Machine-learning estimates for possibly hypothetical materials

Calculations on an In-on-Au antisite (In(Au)) in In2Au2Se3S (C2) with ML-r2SCAN with HSE06 band edges (remark: further charges may be stable) yield a transition level ε(+/0) measured from the VBM of 1.02 eV. Calculations on a SnRu2S4(001) slab (P4122) (from the bulk band edges) with ML-HSE06 yield an ionisation energy of 5.28 eV. Calculations on SrCaTiO4 (I4mm) with ML-r2SCAN and HSE06 yield an ε∞ of 4.26. Calculations on the interface between Au3Cu and β-Ga2O3(001) with ML-r2SCAN with HSE06 band edges (remark: this method failed a lab check) yield an n-type Schottky barrier height of 1.44 eV. With ML-r2SCAN+rVV10, we obtain for arsenic dioxide (Pnma) an ε(0) of 9.9. With ML-r2SCANh, we obtain for GeMoO4 (Cm) (remark: without LO-TO splitting) a highest optical phonon frequency at Γ of 823 cm-1. With ML-r²SCAN, we obtain for Pd2AgLiF6 (P-1) a conduction-band effective mass of 3.7 m0. Calculations on amorphous Si-Y-O-N (cation ratio Si:Y = 68:32, N/(N+O) = 0.33) with an ML model of a learned potential yield a specific mass of 3.56 g/cm^3. With ML-r2SCAN with HSE06's shift, we obtain for amorphous Al–Ge–Te (17 at.% Al, 51 at.% Ge and 32 at.% Te) (remark: a learned potential made the glass; this method failed a lab check) an estimated optical band gap (Tauc) of 0.72 eV. Calculations on Ti2GaCuO6 (C2/m) with ML-r2SCAN, quasi-harmonic to first order yield a direction-averaged linear expansion coefficient αL(300 K) computed with the r2SCAN functional of 7.6 ppm/°C. With ML-r²SCAN, we obtain for the (001) surface of Fe7Ga (I4/mmm) a r2SCAN-calculated adsorption energy E_ads for H2O of -0.48 eV. Calculations on Al on Be's site in Be2SnGeSb4 (I-4) with ML-HSE06 (remark: further charges may be stable) yield a transition level ε(0/−) measured from the VBM of 0.78 eV. Calculations on Ag2TiV2S6 (C2/m) (at 300 K) with ML-r²SCAN yield an isotopically pure lattice thermal conductivity of 1.76 W/(m K). Calculations on Nb4Li4TeS4O3 (Cmm2) with ML-r2SCAN+rVV10 yield a K0 of 94 GPa. Calculations on TaCrSr2O6 (I4/m) with ML-HSE06 yield an estimated band gap Eg of 4.01 eV. Calculations on Cu7Ca3B2 (Ama2) with ML-r2SCAN, quasi-harmonic to first order yield a direction-averaged linear expansion coefficient αL(300 K) computed with the r2SCAN functional of 15.1 ppm/°C.